amorphous Y68Sb32 oxide by ML-r2SCAN (remark: a learned potential made the glass) => formation energy -3.00 eV/atom
amorphous Si0.48Al0.36Sc0.16O1.265N0.316 by ML-r2SCAN (remark: a learned potential made the glass) => formation energy -2.69 eV/atom
amorphous Ge30Sb12S58 by ML-r2SCAN+D3 (remark: a learned potential made the glass) => formation energy -0.23 eV/atom
amorphous Al44Sb40Y16 oxide by ML-r2SCAN (remark: a learned potential made the glass) => formation energy -2.65 eV/atom
amorphous Ge33Te19Se48 by ML-r2SCAN+D3 (remark: a learned potential made the glass) => formation energy -0.11 eV/atom
amorphous Al32Ga5Se63 by ML-r2SCAN+D3 (remark: a learned potential made the glass) => formation energy -0.84 eV/atom
amorphous Si67Sc20Ti7Ta6 oxynitride with 37% N by ML-r2SCAN (remark: a learned potential made the glass) => formation energy -2.31 eV/atom
amorphous Sb8Si3Te69As20 by ML-r2SCAN+D3 (remark: a learned potential made the glass) => formation energy 0.09 eV/atom
amorphous (SiO2)0.773(La2O3)0.227 by ML-r2SCAN (remark: a learned potential made the glass) => formation energy -3.24 eV/atom
amorphous Si0.45Sc0.41Y0.14O1.255N0.314 by ML-r2SCAN (remark: a learned potential made the glass) => formation energy -2.95 eV/atom
amorphous Si98Hf2 oxide by ML-r2SCAN (remark: a learned potential made the glass) => formation energy -2.92 eV/atom
amorphous Si0.54La0.4Ti0.06O0.976N0.549 by ML-r2SCAN (remark: a learned potential made the glass) => formation energy -2.57 eV/atom
amorphous As16Te46Se38 by ML-r2SCAN+D3 (remark: a learned potential made the glass) => formation energy 0.08 eV/atom
amorphous Sb68Mg17Ta15 oxynitride with 33% N by ML-r2SCAN (remark: a learned potential made the glass) => formation energy -1.53 eV/atom
amorphous Sc61Si39 oxynitride with 17% N by ML-r2SCAN (remark: a learned potential made the glass) => formation energy -3.01 eV/atom
amorphous Ga16As25S59 by ML-r2SCAN+D3 (remark: a learned potential made the glass) => formation energy -0.28 eV/atom